# Estimates from a network trained on simulations (not first-principles results)

According to ML-DFT-r2SCAN, Ti5CSe5 (space group C2/m, No. 12) has a hyperbolic window width of 0.02 eV. According to ML-DFT-r2SCAN, Mn6TiP4 (space group P-6m2, No. 187) has a hyperbolic window width of 0.00 eV. According to ML-DFT-r2SCAN, Au3Zn6Y2Ca (space group P63/mmc, No. 194) has a hyperbolic window width of 0.00 eV. At the ML-DFT-r2SCAN level, molybdenum dihydride (space group I4/mmm, No. 139) shows a hyperbolic window width of 0.00 eV. According to ML-DFT-r2SCAN, Pt3Y2Ge (space group Fmmm, No. 69) has a hyperbolic window width of 0.00 eV. According to ML-DFT-r2SCAN, Ta6Na2C7 (space group P-3m1, No. 164) has a hyperbolic window width of 0.12 eV. According to ML-DFT-r2SCAN, ScPtY3 (space group C2/m) has a hyperbolic window width of 0.00 eV. According to ML-DFT-r2SCAN, Au4Mg3Ge (space group Pbcn, No. 60) has a hyperbolic window width of 0.00 eV. At the ML-DFT-r2SCAN level, Al3ZnCa3Ge2 (space group P-62m, No. 189) shows a hyperbolic window width of 0.00 eV. According to ML-DFT-r2SCAN, Pd4FeAl4Y (space group Pnma, No. 62) has a hyperbolic window width of 0.00 eV. At the ML-DFT-r2SCAN level, Ga6Cu4Sr (space group P-6m2, No. 187) shows a hyperbolic window width of 0.00 eV. According to ML-DFT-r2SCAN, LaZnGa6 (space group Pmm2) has a hyperbolic window width of 0.00 eV. According to ML-DFT-r2SCAN, Zn41Mg6LaSr21 (space group P4mm, No. 99) has a hyperbolic window width of 0.00 eV. According to ML-DFT-r2SCAN, BaZn11Zr (space group C2/m, No. 12) has a hyperbolic window width of 0.00 eV. According to ML-DFT-r2SCAN, YLa2O3 (space group P-3m1, No. 164) has a hyperbolic window width of 0.00 eV. At the ML-DFT-r2SCAN level, Ni5La6 (space group Immm, No. 71) shows a hyperbolic window width of 0.00 eV. At the ML-DFT-r2SCAN level, HoPd6V6 (space group Immm) shows a hyperbolic window width of 0.00 eV. At the ML-DFT-r2SCAN level, Ir2HfCoLa6 (space group R3, No. 146) shows a hyperbolic window width of 0.00 eV. According to ML-DFT-r2SCAN, Co3CaSi7 (space group R-3c, No. 167) has a hyperbolic window width of 0.00 eV. At the ML-DFT-r2SCAN level, La2IrGa (space group P21/m) shows a hyperbolic window width of 0.00 eV. According to ML-DFT-r2SCAN, LaMg3Ge2 (space group C2/m) has a hyperbolic window width of 0.00 eV. At the ML-DFT-r2SCAN level, GaDy3Te2 (space group C2/m, No. 12) shows a hyperbolic window width of 0.00 eV. At the ML-DFT-r2SCAN level, SnRuMn6 (space group P4/m, No. 83) shows a hyperbolic window width of 0.00 eV. At the ML-DFT-r2SCAN level, PuCa2Te3 (space group P-3m1, No. 164) shows a hyperbolic window width of 0.01 eV. At the ML-DFT-r2SCAN level, FeNi4Sr2As3 (space group P-4m2, No. 115) shows a hyperbolic window width of 0.00 eV. At the ML-DFT-r2SCAN level, TaCuSi2 (space group P4/nmm) shows a hyperbolic window width of 0.00 eV. According to ML-r2SCAN+rVV10, TlSb2Se4 (space group C2/m, No. 12) has a hyperbolic window width of 0.00 eV. According to ML-DFT-r2SCAN, GaLa3C3 (space group Pmma, No. 51) has a hyperbolic window width of 0.00 eV. According to ML-DFT-r2SCAN, Zn4Ag2Ca (space group I4/mmm, No. 139) has a hyperbolic window width of 0.00 eV. According to ML-DFT-r2SCAN, Ca2Ag2Al (space group P-6) has a hyperbolic window width of 0.00 eV. At the ML-DFT-r2SCAN level, Cu3Zn11LaSr3 (space group Immm, No. 71) shows a hyperbolic window width of 0.00 eV. At the ML-DFT-r2SCAN level, MnHf3Al2 (space group P-3m1) shows a hyperbolic window width of 0.00 eV.